Surrogate-model predictions

{"formula": "zinc-blende GaAs", "sg": "F-43m", "case": "Ti substituting for Ga and As on the Ga sublattice on neighbouring sites", "xc": "ML-estimated HSE06", "binding energy in the neutral charge state [eV]": 0.21}
{"formula": "C", "sg": "Fd-3m", "case": "Cr atom at an interstitial site paired with a K atom at an interstitial site", "xc": "surrogate HSE06", "remark": "shallow levels aren't counted", "(+2/+1) level measured from the valence band maximum [eV]": 2.6}
{"formula": "α-GaN", "case": "C occupying one Ga site adjacent to K occupying one Ga site", "xc": "ML-estimated HSE06", "binding energy (positive if they attract) (Fermi level at the valence band's top) [eV]": 1.38}
{"formula": "sapphire (Al2O3)", "case": "Cr_i-O_i complex", "xc": "surrogate HSE06", "pair binding energy (Cr_i(+1) + O_i(0) → Cr_i–O_i(+1)) [eV]": 1.32}
{"formula": "h-BN", "sg": "P63/mmc", "case": "P atom occupying a N site next to an O atom at an interstitial site", "xc": "ML-predicted HSE06", "equilibrium binding energy at the conduction band's bottom [eV]": 0.99}
{"formula": "Si2N2O", "sg": "Cmc21", "case": "Nb on the Si sublattice adjacent to the C_O substitutional defect", "xc": "ML-predicted HSE06", "remark": "shallow levels aren't counted", "0/-1 ionization level above the VBM [eV]": 3.08}
{"formula": "alpha-quartz SiO2", "case": "complex of N at an interstitial site and Sc at a site normally held by Si at nearest-neighbour separation", "xc": "ML-predicted HSE06", "complex binding energy for total charge -2 [eV]": -0.75}
{"formula": "zinc-blende SiGe", "case": "complex of Ge at a Si site and a V_Ge vacancy, an ordered alloy", "xc": "ML-predicted HSE06", "remark": "shallow levels aren't counted", "-1/-2 thermodynamic level (from VBM) [eV]": 0.79}
{"formula": "Y3Al5O12", "sg": "Ia-3d", "case": "S_O–V_O pair in the 0 charge state, garnet", "xc": "surrogate r2SCAN", "hopping barrier for long-range diffusion [eV]": 3.65}
{"formula": "Au", "sg": "Fm-3m", "case": "Zr_Au bound to a nearest-neighbour Au vacancy, fcc", "xc": "ML-r2SCAN", "kinetic barrier to long-range diffusion [eV]": 1.03}
{"formula": "4H-SiC", "case": "Se occupying one Si site and a single N atom replacing C on neighbouring sites", "xc": "ML-estimated HSE06", "fixed-charge binding energy (q = +3) [eV]": -1.59}
{"formula": "ferroelectric orthorhombic HfO2", "case": "Sc occupying one Hf site with interstitial Li as its nearest neighbour", "xc": "surrogate HSE06", "remark": "shallow levels aren't counted", "0/-2 level below the conduction band minimum [eV]": 0.37}